At the ML-r²SCAN level, Ni₂RhSn₂ (space group I4̄) shows a spectral reflectance R(λ) at 450 nm of 44.4 %.

According to ML-r²SCAN, ThHfZn₆ (space group Amm2) has a spectral reflectance R(λ) at 450 nm of 56.3 %.

According to ML-r²SCAN, Sr₂CaPd (space group Cmcm) has a spectral reflectance R(λ) at 450 nm of 46.1 %.

At the ML-r²SCAN level, SrZn₅Al₇ (space group Imm2) shows a spectral reflectance R(λ) at 450 nm of 80.4 %.